Compound & Symmetry & Case & Theory & Migration energy barrier [eV] \\
\hline
ordered Sr0.5Ca0.5ZnO2 & Pm & Va(Zn) migration, ion charge: 2, path: the easiest & ML-r2SCAN on a learned potential's paths & 1.23 \\
PtTe3 & P-3m1 & interstitial platinum diffusion, path: the easiest & ML-r2SCAN on a learned potential's paths & 1.09 \\